| Crystal | Space group | System | Functional | Remark | Result |
|---|---|---|---|---|---|
| Mo2ZrTaOs4(111) | P4/mmm, #123 | - | ML-r2SCAN meta-GGA | - | surface energy 2.73 J/m^2 |
| CaPt3B | P-6m2 | (11-20) surface | ML-r2SCAN meta-GGA | - | workfunction 4.24 eV |
| ScFe5Al2 | P4/mmm, #123 | - | ML-r2SCAN meta-GGA | - | estimated band gap 0.00 eV |
| SrMg6Zn3 | C2/m, #12 | - | ML-r2SCAN+rVV10 | - | bulk modulus K 42.6 GPa |
| bilayer CrAsS3 | - | - | ML-r2SCAN+rVV10 | this method failed a lab check | interlayer separation energy 0.292 J/m^2 |
| V2MgMn(CO3)4 | P-1 | - | ML-r2SCAN+U and HSE06 | - | εs 8.0 |
| YMn2Rh2B | Cmm2, #35 | - | ML-HSE06 hybrid DFT | - | estimated band gap 0.00 eV |
| Mn3Rh4PdAgIn3(110) | I-4m2, #119 | - | ML-RPBE | - | O adsorption energy (RPBE) 0.39 eV |
| Sb20Se80 glass | - | - | an ML model of a learned potential | - | volumetric mass density 4.77 g cm⁻³ |
| Ti6Be2Ni4Ge4Pt | I-4m2, #119 | - | ML-r2SCAN meta-GGA | - | shear elastic modulus 93 GPa |
| Ba5Sr5Ru4RhO20 | P1 | neutral O vacancy, O-rich | ML-r2SCAN meta-GGA | - | formation energy E_f 3.31 eV |
| ZrPt5In(001) | P4/mmm, #123 | - | ML-r2SCAN meta-GGA | - | workfunction 4.33 eV |
| NiAl(110) on TaSi2(0001) (C40 structure) | - | - | ML-r2SCAN+rVV10 | this method failed a lab check | work of separation (WoS) 3.73 J/m^2 |
| NiGa3O3 | P321 | (21-31) surface | ML-r2SCAN meta-GGA | - | workfunction 4.56 eV |
| Sr8Cr3RhV4O24 | P2_1, #4 | - | ML-HSE06, on the structure from r2SCAN+U | - | high-frequency dielectric constant ε∞ 6.11 |
| UCoAl | P2_1/m, #11 | - | ML-r2SCAN meta-GGA | - | plasma energy ħω_p 1.98 eV |
| AgGaGeSe4(100) | I-4, #82 | from the bulk band edges | ML-HSE06 hybrid DFT | - | IP 6.76 eV |
| amorphous HfSiO4–YSb interface | - | - | ML-r2SCAN meta-GGA | a learned potential made the glass | unrelaxed work of separation 1.33 J/m^2 |
| Ca2AgAu | Pmc2_1, #26 | silver diffusion via vacancies, path: the easiest | ML-r2SCAN on a learned potential's paths | - | migration barrier 0.92 eV |
| Ba2Rh2Ge | C2/c, #15 | - | ML-r2SCAN meta-GGA | - | plasma energy ħω_p 2.31 eV |
| amorphous Ge42Si31Te27 | - | - | an ML model of a learned potential | - | volumetric mass density 4.58 g cm⁻³ |
| Lu4Ru3O12(011) | P-1, #2 | - | an ML model of the study of adsorption in HSE06 (starting from r2SCAN's structures) | - | E_ads(F) from HSE06 -0.22 eV |
| Hg3Sb8Pt4S24(110) | C2/c, #15 | - | ML-r2SCAN+rVV10 | - | surface energy 0.40 J/m^2 |
| Na3B3SbS7 | P1 | - | ML-r2SCAN meta-GGA | - | ion-clamped dielectric constant (r²SCAN) 4.66 |